Provenance: each value below was estimated by a machine-learned model emulating the named method, and none was calculated or measured. Some random noise has been added.

For a system consisting of silicon containing one vanadium atom in an interstitial position attached to a monovacancy with three Sb substituted in its first shell, the ML-predicted HSE06 sequential binding energy (energy with which the preformed neutral cluster holds one further neutral interstitial) is 1.7 eV.
This section concerns Pt(001) on Li2O(110) (antifluorite structure) with 2.3e14 atoms/cm² of O between them (remark: not checked against measurements), whose interfacial work of separation in ML-predicted r2SCAN is 1.30 J/m².
The ML-predicted HSE06 prediction for the neutral-state binding energy of SiGe, ordered as zinc blende (the real alloy is random) containing one Co atom in place of a host Si atom and an extra H atom between lattice sites as nearest neighbours is about 2.5 eV.
ML-predicted HSE06 | the first-neighbour pair formed by a single Na atom replacing Hf and the Se_O substitutional defect in HfO2 (P21/c) | defect binding energy (pair and separate parts all uncharged, positive means bound) | about 2.4 eV
[ML-predicted r2SCAN] The bulk-to-interface segregation energy for Ni at an interstitial site at the interface that SiGe(001) forms with Mg (hcp) (remark: an idealized interface) is about -1.30 eV.
With exchange and correlation described by ML-predicted r2SCAN, the minimum segregation energy (interface minus semiconductor interior, at the most favourable site) for interstitial Hf at the plane of contact between ZrVSi and SiGe(110) (remark: an idealized interface) is -3.0 eV.
According to ML-predicted HSE06, the binding energy (neutral pair relative to its separate neutral parts, positive if bound) for one vanadium atom in an interstitial position and the Ru_La substitutional defect side by side in rhombohedral LaAlO3 equals 5.54 eV.
ML-predicted r2SCAN predicts the interfacial segregation energy (energy at the preferred interface site, taking the semiconductor interior as zero) for an interface between amorphous Y0.9Hf0.1O1.55 and SiGe3(001) containing one N atom in an interstitial position (remark: an idealized interface; a learned potential made the glass) to be about -1.12 eV.
In this work, the vacancy-dopant cluster binding energy (amount by which the neutral cluster lies below all its isolated neutral parts) for the As3CV complex in Si (Fd-3m) at the ML-predicted HSE06 level is 6.5 eV.
ML-predicted HSE06 neutral complex binding energy for the first-neighbour pair formed by Bi occupying one In site and the N-on-As substitution in In0.5Ga0.5As, with In and Ga in alternate (001) planes (the real alloy is mostly random): 1.35 eV.
For a defect pair in silicon with interstitial S next to P at a site normally held by Si, the binding energy (cost of moving the two defects far apart, all species neutral) expected from ML-predicted HSE06 is 0.5 eV.
Here the work of separation (relaxed, with the impurity staying on whichever surface gives the lower energy) for an interface holding a sheet density of 8.8e14 H atoms per cm² between Bi(0001) and anti-CdI2-type Ta2C(01-12) (remark: this method has passed no lab check, and failed one on pairs that react) is given by ML-predicted r2SCAN+rVV10 as 0.7 J/m2.
